Estimates only: a machine-learned model predicted what each named method would give, and no value below is a calculation or measurement. Some random noise has been added.

We consider an interface between amorphous Al0.6Si0.4O1.7 and Si(001) containing the Zr interstitial (remark: an idealized interface; a learned potential made the glass), for which the estimated r2SCAN segregation energy is -0.4 eV.
According to estimated r2SCAN, the dopant segregation energy (positive if the dopant prefers the semiconductor interior to every interface site) for a single S interstitial at the boundary between Si(110) and a film of Y2Au (remark: an idealized interface) equals -3.56 eV.
Next is an interstitial N atom at the buried interface of amorphous B0.9Hf0.1O1.55-covered Si(001) (remark: an idealized interface; a learned potential made the glass), where estimated r2SCAN puts the dopant segregation energy at -1.2 eV.
Estimated r2SCAN puts the bulk-to-interface segregation energy for the B_i defect at the interface of Si(111) with an overlayer of PtGe (remark: an idealized interface) at -2.6 eV.
Note on one Cu atom in an interstitial position placed at the ZrGe2-on-SiGe(001) interface (remark: an idealized interface): energy of segregation (dopant at the optimal interface site minus dopant in the semiconductor) with estimated r2SCAN is about -1.4 eV.
In the estimated r2SCAN description of Be on a host lattice site at the boundary between Si(001) and a film of ZrIr2 (relaxed from COD 1522490) (remark: an idealized interface), the dopant segregation energy is about -1.7 eV.
Modelling an extra Na atom between lattice sites at an interface site in the Nb5Si3 (relaxed from COD 1528784)/Ge(001) stack (remark: an idealized interface) with estimated r2SCAN, one finds that the interface segregation energy (referenced to the dopant inside the semiconductor, negative if the best interface site attracts it) is -0.8 eV.
System: an interface between Sb and Si(111) containing In on the Si sublattice (remark: an idealized interface); functional: estimated r2SCAN; solute segregation energy (energy with the dopant at its preferred interface site less that with it in the semiconductor): -1.20 eV.
